Approximate values: calculated results with some random noise added.

Density functional theory with approximate r2SCAN puts the binding energy for (Mo_W-V_S)[0] formed from Mo_W[0] + V_S[0] (energy released on pairing) for a S vacancy neighboring Mo at the W position in 2H-WS2 (P6_3/mmc, #194) at about -0.27 eV.
Going by approximate r2SCAN, the vacancy formation energy for diffusion of the In_Ta-V_Ta complex in Ta (Im-3m, #229, bcc) should be 2.91 eV.
For a system consisting of Tl in place of Ge or Si at the interface of Si on Si0.75Ge0.25(001) (1.66×10¹⁴ per cm²) (remark: the alloy is an ordered stand-in), the approximate HSE06 dopant energy at the interface relative to that in bulk Si0.75Ge0.25 is -0.04 eV.
In the approximate r2SCAN+rVV10 with HSE06 band edges description of the tetragonal AgAlS2(101)/hexagonal BN(0001) interface, the conduction band offset (AgAlS2 relative to BN) is -2.52 eV.
Checked the approximate r2SCAN three-dimensional migration energy for interstitial Al diffusion in Y2O3 (Ia-3, #206, bixbyite, 3+ charge state) and got about 2.07 eV.
Note that the approximate dielectric-dependent hybrid+SOC conduction band offset (SrSnO3 relative to PbZr0.25Hf0.75O3) for the junction between PbHf0.75Zr0.25O3 and SrSnO3 (substrate: PbZr0.25Hf0.75O3(001)) (remark: this method failed a lab check: barrier for electrons) is about -0.9 eV.
The entry for Sc in Ni at 850 K records the approximate r2SCAN grain boundary segregation energy for the lowest-energy site as about -0.7 eV.
The table lists the approximate r2SCAN change in ΔE_v and ΔE_c (GaP − Si) for Pb substituting for Si at the interface between GaP and the Si(001) substrate (1.69 × 10¹⁴ atoms per square centimeter) as about 0.1 eV.
The table lists the approximate r2SCAN+rVV10 with HSE06 band edges conduction band offset (ZrSeS relative to WSTe) for ZrSeS/WSTe bilayer (remark: unreliable, as it has next to no gap) as -1.4 eV.
Approximate r2SCAN metastable (-2/-1) level relative to the valence band maximum for H in an interstitial position neighboring a Hf vacancy in monoclinic HfO2 (P2_1/c, #14): 1.41 eV.
Note that the approximate r2SCAN lowest total energy found for defects 4.52 Å apart minus that of the nearest pair in the -1 charge state for a substitutional Zn atom neighboring a substitutional As atom in Si is about 0.67 eV.
For the energy to move the dopant from the silicon interior to the Si0.75Ge0.25 interior for interstitial O at the Si0.75Ge0.25/Si(110) interface (1.19 × 10¹⁴ atoms per square centimeter) (remark: the alloy is an ordered stand-in), the approximate HSE06 value is 0.0 eV.
For Ca at the In position in cubic In2O3, the approximate HSE06 (-1/0) level's depth below the conduction band minimum is 1.75 eV.
Using approximate r2SCAN, we find that the migration barrier ΔE_m in all three dimensions (upper limit) for interstitial Ag diffusion in Ga2O3 (C2/m, #12, β-phase, 1+ charge state) is about 1.9 eV.
Checked the approximate r2SCAN binding energy for (Al_B-O_N)[0] formed from Al_B[0] + O_N[0] (energy released on pairing) for O at the N position neighboring Al at the B position in h-BN and got 2.43 eV.
System: diffusion of the Si_Ag-V_Ag complex in Ag; functional: approximate r2SCAN; vacancy formation energy: about 0.93 eV.
Q: What is the approximate HSE06 shift in band alignment of germanium with respect to Si0.25Ge0.75 for C_Ge or C_Si at the Ge/Si0.25Ge0.75(001) heterointerface (1.59 × 10¹⁴ atoms per square centimeter) (remark: the alloy is an ordered stand-in)? A: about 0.0 eV.
Evaluating the dopant segregation energy referenced to the bulk for the C-for-Si substitution at plane 3, site 3 (4-fold coordinated by Si) in a-Ti0.50Si0.50-on-Si contact sample 7 with approximate HSE06+SOC gives about 0.1 eV.
